crystal & space group & case & method & remark & result \\
\hline
amorphous Si90Ta10 oxynitride with 35% N & - & - & ML-r2SCAN meta-GGA & a learned potential made the glass & predicted E$_g$ (with band tails) 2.46 eV \\
tetragonal Nb$_5$Se$_4$(100)/spinel MgSc$_2$S$_4$(100) & - & - & ML-r²SCAN+rVV10 with HSE06 band edges & this method failed a lab check & n-type Schottky barrier 0.27 eV \\
rhenium (Re) & P6$_3$/mmc & dilute-limit Ti incorporation & ML-r2SCAN meta-GGA & - & enthalpy of solution from the pure element -0.52 eV \\
FMo$_3$O$_{11}$P & Pc & - & ML-r2SCAN meta-GGA & - & bulk modulus 39.4 GPa \\
melt-quenched amorphous SiTaLaO$_x$N$_y$ (Si:Ta:La = 73:20:7, O:N = 89:11) & - & - & ML-HSE06 hybrid DFT & a learned potential made the glass & predicted E$_g$ (with band tails) 4.15 eV \\
Co$_3$Cu$_2$Dy$_2$ & Cmcm & - & ML-r2SCAN meta-GGA & - & unscreened plasma frequency ω$_p$ from the r²SCAN functional 2.43 eV \\
cubic LiI(100)/monoclinic ZrO$_2$(11-1) junction & - & - & ML-r²SCAN+rVV10 & this method failed a lab check & work per unit area to separate the interface into two free surfaces 0.64 J/m^2 \\
β-Mg$_2$Si(110)/chalcopyrite AgInTe$_2$(001) junction & - & - & ML-r²SCAN+rVV10 with HSE06 band edges & - & barrier height for holes going from the film to the substrate 0.24 eV \\
AsCa$_2$O$_6$Tm & C2/m & - & ML-r2SCAN meta-GGA & - & enthalpy of formation -2.90 eV/atom \\
NbTe$_4$Ti & Cmcm & V$_\text{Te}$ migration, ion charge: -2, path: the easiest & ML-HSE06 on a learned potential's paths & - & barrier height for migration 1.02 eV \\
Ac$_2$HgP(10-17) & R-3m & - & ML-r2SCAN meta-GGA & - & work function φ 2.83 eV \\
melt-quenched amorphous La$_{0.45}$Al$_{0.32}$Si$_{0.23}$O$_{1.615}$ & - & - & ML-r²SCAN+rVV10 & a learned potential made the glass & Young's modulus (Y) 85 GPa \\